ML estimates for known or invented materials (not simulated directly)

ML-r2SCAN, quasi-harmonic to first order gives Ni₃BiN [P4/mmm, no. 123] an average linear CTE at room temperature (r2SCAN) of 14 ppm/K.
ML-r2SCAN, quasi-harmonic to first order gives Y₆RhCu₅ [Cmmm, no. 65] an average linear CTE at room temperature (r2SCAN) of 13 ppm/K.
ML-r2SCAN gives CdZn₇Te₈ [F4̄3m, no. 216] an average linear thermal expansion coefficient at room temperature of 9 ppm/K.
ML-r2SCAN predicts that La₂Cr₆Ge₃ [P6̄2m, no. 189] has an average linear thermal expansion coefficient at room temperature of 13 ppm/K.
ML-r2SCAN predicts that Ti₃VO₄ [Pbam, no. 55] has an average linear thermal expansion coefficient at room temperature of 7 ppm/K.
ML-r2SCAN gives Ca₂La₅Y₅Ga₆ [R3̄m, no. 166] an average linear thermal expansion coefficient at room temperature of 12 ppm/K.
ML-r2SCAN, quasi-harmonic to first order gives Rb3Cu2F4 [P-3m1] an average linear CTE at room temperature (r2SCAN) of 32 ppm/K.
ML-r2SCAN, quasi-harmonic to first order gives AgGa3 [Pnma] an average linear CTE at room temperature (r2SCAN) of 23 ppm/K.
ML-r2SCAN predicts that Ba₅Bi₃O [I4/mcm, no. 140] has an average linear thermal expansion coefficient at room temperature of 18 ppm/K.
ML-r2SCAN predicts that Sr₂CuSn₃ [Fmmm, no. 69] has an average linear thermal expansion coefficient at room temperature of 15 ppm/K.
ML-r2SCAN, quasi-harmonic to first order predicts that FeIrSi2 [P21] has an average linear CTE at room temperature (r2SCAN) of 8 ppm/K.
ML-r2SCAN gives Mg₃CdS₂O₂ [P42₁2, no. 90] an average linear thermal expansion coefficient at room temperature of 8 ppm/K.
ML-r2SCAN gives Pt₂BeGe [Fm3̄m, no. 225] an average linear thermal expansion coefficient at room temperature of 17 ppm/K.
ML-r2SCAN, quasi-harmonic to first order predicts that La₂Rh₇ [R3̄m, no. 166] has an average linear CTE at room temperature (r2SCAN) of 10 ppm/K.
ML-r2SCAN+rVV10 predicts that LiCdSb [F-43m] has an average linear thermal expansion coefficient at room temperature of 17 ppm/K.
ML-r2SCAN, quasi-harmonic to first order gives AlVO4 [P21/c] an average linear CTE at room temperature (r2SCAN) of 6 ppm/K.